Neural-network predictions for known or invented materials (not simulated directly):

When PbZr0.5Sn0.5O3/PbZrO3 on SrSn0.75Ti0.25O3(001) is calculated with an ML model of a dielectric-dependent hybrid with spin–orbit coupling (remark: this method failed a lab check), the electron barrier from the first layer into the second is 0.25 eV.
We ran an ML model of a dielectric-dependent hybrid with spin–orbit coupling on the junction between β-(AlxIn1−x)2O3 (x = 0.75) and β-Ga2O3 on a (010) β-Al0.5In0.5GaO3 substrate (remark: this method failed a lab check) and found that its electron barrier from the first layer into the second is -0.86 eV.
We ran an ML model of a dielectric-dependent hybrid with spin–orbit coupling on the junction between Ba0.5Sr0.5Hf0.25Sn0.75O3 and SrSnO3 on a (001) PbHfO3 substrate (remark: this method failed a lab check) and found that its electron barrier from the first layer into the second is -0.90 eV.
When the junction between β-(InxGa1−x)2O3 (x = 0.25) and β-Al0.25In0.25Ga1.5O3 on a (010) β-AlIn0.5Ga0.5O3 substrate is calculated with an ML model of a dielectric-dependent hybrid with spin–orbit coupling (remark: this method failed a lab check), the electron barrier from the first layer into the second is 0.45 eV.
We ran an ML model of a dielectric-dependent hybrid with spin–orbit coupling on the junction between LaAlxY1−xO3 (x = 0.75) and BaZrO3 on a (001) SrHfO3 substrate (remark: this method failed a lab check) and found that its electron barrier from the first layer into the second is -1.24 eV.
We ran an ML model of a dielectric-dependent hybrid with spin–orbit coupling on KNbO3/PbZrO3 on NaSbO3(001) (remark: this method failed a lab check) and found that its electron barrier from the first layer into the second is 1.18 eV.
When the junction between PbHfO3 and LaAlxLu1−xO3 (x = 0.5) on a (001) SrTiO3 substrate is calculated with an ML model of a dielectric-dependent hybrid with spin–orbit coupling (remark: this method failed a lab check), the electron barrier from the first layer into the second is 2.92 eV.
When the junction between CaTiO3 and LaScO3 on a (001) PbHf0.5Sn0.5O3 substrate is calculated with an ML model of a dielectric-dependent hybrid with spin–orbit coupling (remark: this method failed a lab check), the electron barrier from the first layer into the second is 2.35 eV.
We ran an ML model of a dielectric-dependent hybrid with spin–orbit coupling on the junction between BaZrO3 and BaHfxTi1−xO3 (x = 0.5) on a (001) LaInO3 substrate (remark: this method failed a lab check) and found that its electron barrier from the first layer into the second is -0.82 eV.
When the junction between β-Al1.5In0.25Ga0.25O3 and β-AlGaO3 on a (001) β-Al1.25Ga0.75O3 substrate is calculated with an ML model of a dielectric-dependent hybrid with spin–orbit coupling (remark: this method failed a lab check), the electron barrier from the first layer into the second is 0.12 eV.
We ran an ML model of a dielectric-dependent hybrid with spin–orbit coupling on the junction between BaZrO3 and AgTaO3 on a (001) SrTiO3 substrate (remark: this method failed a lab check) and found that its electron barrier from the first layer into the second is -1.11 eV.
When the junction between KNbO3 and KxAg1−xNbO3 (x = 0.5) on a (001) CaHfO3 substrate is calculated with an ML model of a dielectric-dependent hybrid with spin–orbit coupling (remark: this method failed a lab check), the electron barrier from the first layer into the second is 0.04 eV.
We ran an ML model of a dielectric-dependent hybrid with spin–orbit coupling on the junction between β-Al0.25In0.25Ga1.5O3 and β-Al1.5In0.25Ga0.25O3 on a (001) β-Al1.25In0.25Ga0.5O3 substrate (remark: this method failed a lab check) and found that its electron barrier from the first layer into the second is 0.89 eV.
We ran an ML model of a dielectric-dependent hybrid with spin–orbit coupling on the junction between NaTaxSb1−xO3 (x = 0.75) and PbTiO3 on a (001) PbTiO3 substrate (remark: this method failed a lab check) and found that its electron barrier from the first layer into the second is -0.67 eV.
We ran an ML model of a dielectric-dependent hybrid with spin–orbit coupling on the junction between β-Al0.25In0.25Ga1.5O3 and β-(AlxGa1−x)2O3 (x = 0.75) on a (001) β-Al1.25In0.5Ga0.25O3 substrate (remark: this method failed a lab check) and found that its electron barrier from the first layer into the second is 1.22 eV.
We ran an ML model of a dielectric-dependent hybrid with spin–orbit coupling on the junction between β-Ga2O3 and β-(AlxGa1−x)2O3 (x = 0.125) on a (−201) β-Al1.25In0.5Ga0.25O3 substrate (remark: this method failed a lab check) and found that its electron barrier from the first layer into the second is 0.17 eV.
When the junction between PbHfxTi1−xO3 (x = 0.5) and Sr0.5Pb0.5Zr0.5Ge0.5O3 on a (001) YLuO3 substrate is calculated with an ML model of a dielectric-dependent hybrid with spin–orbit coupling (remark: this method failed a lab check), the electron barrier from the first layer into the second is 1.00 eV.
When CaSn0.75Ti0.25O3/LaGa0.75Sc0.25O3 on BiInO3(001) is calculated with an ML model of a dielectric-dependent hybrid with spin–orbit coupling (remark: this method failed a lab check), the electron barrier from the first layer into the second is 1.54 eV.
When NaTaO3/YLuO3 on SrZr0.75Hf0.25O3(001) is calculated with an ML model of a dielectric-dependent hybrid with spin–orbit coupling (remark: this method failed a lab check), the electron barrier from the first layer into the second is 2.72 eV.
When the junction between SrSnxTi1−xO3 (x = 0.25) and PbSnO3 on a (001) SrTiO3 substrate is calculated with an ML model of a dielectric-dependent hybrid with spin–orbit coupling (remark: this method failed a lab check), the electron barrier from the first layer into the second is 0.03 eV.
When the junction between β-(AlxGa1−x)2O3 (x = 0.125) and β-Al0.75In0.5Ga0.75O3 on a (001) β-AlGaO3 substrate is calculated with an ML model of a dielectric-dependent hybrid with spin–orbit coupling (remark: this method failed a lab check), the electron barrier from the first layer into the second is -0.26 eV.
When LaScO3/SrZr0.25Sn0.75O3 on PrScO3(001) is calculated with an ML model of a dielectric-dependent hybrid with spin–orbit coupling (remark: this method failed a lab check), the electron barrier from the first layer into the second is -1.40 eV.
We ran an ML model of a dielectric-dependent hybrid with spin–orbit coupling on La0.5Y0.5ScO3/NaSbO3 on KTa0.5Sb0.5O3(001) (remark: this method failed a lab check) and found that its electron barrier from the first layer into the second is -3.91 eV.
When the junction between β-AlGaO3 and β-AlxIn1−xGaO3 (x = 0.75) on a (001) β-In0.25Ga1.75O3 substrate is calculated with an ML model of a dielectric-dependent hybrid with spin–orbit coupling (remark: this method failed a lab check), the electron barrier from the first layer into the second is -0.40 eV.